La3 Nb12 Ni2 Pt3 Si3 Zn6 (Cmm2)
functional: ML-r²SCAN
ωp: 2.17 eV

Hf2 Si1 Zn2 (Cmmm)
functional: ML-r²SCAN
r2SCAN plasma frequency: 3.85 eV

NbPd2Au (I-43m)
functional: ML-r²SCAN
ωp: 4.08 eV

Cr1 Fe1 Sc1 (C2/m)
functional: ML-r²SCAN
ωp: 2.43 eV